Estimates, from a fitted model

Sr4GaAgSe6 has an ML-estimated band gap E_g that is 2.31 eV. CuAuS4 has an ML-estimated band gap E_g that is 0.94 eV. BaS2O7 has an ML-estimated band gap E_g that is 7.64 eV. ZnO0.57S0.43 has an ML-estimated band gap E_g that is 3.11 eV. K3CeV2S8 has an ML-estimated band gap E_g that is 1.41 eV. La3Hg2B3Sb6O26 has an ML-estimated band gap E_g that is 2.75 eV. Sr0.05Ba0.95Dy2CuO5 has an ML-estimated band gap E_g that is 2.36 eV. FeNb2I2O11 has an ML-estimated band gap E_g that is 2.69 eV. K3La0.98Ce0.02P2O8 has an ML-estimated band gap E_g that is 7.79 eV. Tl6SCl4 has an ML-estimated band gap E_g that is 2.65 eV. Bi2Br2CrO20P6 has an ML-estimated band gap E_g that is 2.68 eV. Zn0.3Mn0.7Ga2Se4 has an ML-estimated band gap E_g that is 2.44 eV. ScCoOsO5 has an ML-estimated band gap E_g that is 0.35 eV. Sr0.94Ba0.06O has an ML-estimated band gap E_g that is 5.41 eV. CoB2O3Cl2 has an ML-estimated band gap E_g that is 4.35 eV. Pm0.05Ti0.95O2 (Pnma) has an ML-estimated band gap E_g that is 3.25 eV.